Estimates for ideal, clean interfaces

Task: estimate the ML-predicted r2SCAN+rVV10 result for P-6m2 MoC(10-11) on P63/mmc PdTe(0001).
Answer: W_sep 2.96 J m⁻²

Q: What does ML-predicted r2SCAN+rVV10 give for a SiO2 (10-10) [P3221]/FeSe2 (010) [Pnnm] stack?
A: The W_sep is 1.56 J m⁻².

Task: estimate the ML-predicted r2SCAN+rVV10 result for a ZrRu (111) [Pm-3m]/Au (110) [Fm-3m] stack.
Answer: W_sep 3.72 J m⁻²

Task: estimate the ML-predicted r2SCAN+rVV10 result for a Hf3Ge (100) [P42/n]/Nb3Au (100) [Pm-3n] stack.
Answer: W_sep 4.47 J m⁻²

Task: estimate the ML-predicted r2SCAN+rVV10 result for a Fe3Al2Si4 (010) [Cmcm]/Pt2Te3 (0001) [R-3m] stack.
Answer: W_sep 1.24 J m⁻²

Q: What does ML-predicted r2SCAN+rVV10 give for P63/mmc Ti2InN(0001) on Pnnm InS(010) (remark: this method failed a lab check: work of separation)?
A: The W_sep is 4.02 J m⁻².

Q: What does ML-predicted r2SCAN+rVV10 give for a Co (0001) [P63/mmc]/MoSi2 (001) [I4/mmm] stack?
A: The W_sep is 3.95 J m⁻².

Task: estimate the ML-predicted r2SCAN+rVV10 result for an AgScO2 (01-12) [R-3m]/Ag2ZnSiS4 (010) [Pc] stack.
Answer: W_sep 0.87 J m⁻²

Task: estimate the ML-predicted r2SCAN+rVV10 result for a TaAs2 (20-1) [C2/m]/ZrSi (010) [Cmcm] stack.
Answer: W_sep 1.94 J m⁻²

Q: What does ML-predicted r2SCAN+rVV10 give for a Ni3Sn4 (001) [C2/m]/GaGeTe (0001) [R-3m] stack (remark: this method failed a lab check: work of separation)?
A: The W_sep is 0.44 J m⁻².

Q: What does ML-predicted r2SCAN+rVV10 give for a SnSe2 (0001) [P-3m1]/Ag2GeS3 (010) [Cmc21] stack?
A: The W_sep is 0.31 J m⁻².

Q: What does ML-predicted r2SCAN+rVV10 give for a TaSb2 (20-1) [C2/m]/ZnPtF6 (01-12) [R-3] stack (remark: this method failed a lab check: work of separation)?
A: The W_sep is 0.69 J m⁻².

Task: estimate the ML-predicted r2SCAN+rVV10 result for a RbCl (100) [Fm-3m]/HgF2 (111) [Fm-3m] stack.
Answer: W_sep 0.46 J m⁻²

Task: estimate the ML-predicted r2SCAN+rVV10 result for a MoGe2 (101) [Pnma]/Nb6C5 (021) [C2/m] stack.
Answer: W_sep 2.87 J m⁻²

Q: What does ML-predicted r2SCAN+rVV10 give for a TiH2 (101) [I4/mmm]/La2O2Te (101) [I4/mmm] stack (remark: this method failed a lab check: work of separation)?
A: The W_sep is 0.5 J m⁻².

Task: estimate the ML-predicted r2SCAN+rVV10 result for a Ti3AlC2 (0001) [P63/mmc]/NiS (11-20) [R3m] stack.
Answer: W_sep 4.11 J m⁻²